Estimated by a model fitted to DFT

| compound | method | remark | interfacial work of separation [J m-2] |
|---|---|---|---|
| hexagonal La(0001)/AgAlS2(101) | ML-r2SCAN+rVV10 | this method failed a lab check: work of separation | 2 |
| P63/mmc LiO(10-12) on Fm-3m MnO(100) | ML-r2SCAN+rVV10 | - | 1.79 |
| BaNb4O6(100)/PtSn(10-10) | ML-r2SCAN+rVV10 | - | 2.19 |
| C2/m Nb2Se(001) on Fm-3m Cu(100) | ML-r2SCAN+rVV10 | - | 1.64 |
| Pb(100)/BaGeF6(01-12) | ML-r2SCAN+rVV10 | this method failed a lab check: work of separation | 0.36 |
| hexagonal MoS2(0001)/InVO4(010) | ML-r2SCAN+rVV10 | - | 0.35 |
| Na(110) on B-ended ScB2(11−21) (aluminium diboride structure) | ML-r2SCAN+rVV10 | this method has passed no lab check, and failed one on pairs that react | 1.46 |
| P63/mmc Be(0001) on Pmmn Ag3Sn(100) | ML-r2SCAN+rVV10 | - | 1.92 |
| Cr2AlC(0001)/hexagonal MoS2(0001) | ML-r2SCAN+rVV10 | this method failed a lab check: work of separation | 1.88 |
| fcc Co(100)/CaCl2(110) | ML-r2SCAN+rVV10 | this method failed a lab check: work of separation | 0.55 |
| Hf(0001) on a HfC(110) substrate | ML-r2SCAN+rVV10 | this method has passed no lab check, and failed one on pairs that react | 4.74 |
| ZrPtGe(100)/Ge(100) | ML-r2SCAN+rVV10 | this method failed a lab check: work of separation | 3.38 |
| Gd2BiO2(103)/BiCuS2(001) | ML-r2SCAN+rVV10 | this method failed a lab check: work of separation | 1.01 |
| I41/amd WB(001) on Im-3m Cs(100) | ML-r2SCAN+rVV10 | - | 0.92 |
| Nb3Au(100)/Pd7Se4(100) | ML-r2SCAN+rVV10 | - | 4.09 |
| CaTiO3(100)/NbRuSb(110) | ML-r2SCAN+rVV10 | - | 1.55 |
| TaB2(10-11)/BaSnO3(100) | ML-r2SCAN+rVV10 | this method failed a lab check: work of separation | 1.99 |
| Pt(111) on a MgB-terminated MgB2(10−14) substrate | ML-r2SCAN+rVV10 | this method has passed no lab check, and failed one on pairs that react | 3.75 |
| NdZn(111)/InF3(0001) | ML-r2SCAN+rVV10 | this method failed a lab check: work of separation | 2.99 |
| Fe4N(110)/Mo2GaC(0001) | ML-r2SCAN+rVV10 | - | 4.85 |
| SmRh(111)/Pb(110) | ML-r2SCAN+rVV10 | - | 2.04 |
| cubic C(110)/BaS(100) | ML-r2SCAN+rVV10 | - | 0.79 |
| CoGe2(201)/bcc W(110) | ML-r2SCAN+rVV10 | - | 4.14 |
| MnAl(001)/ZrAl3(001) | ML-r2SCAN+rVV10 | - | 4.02 |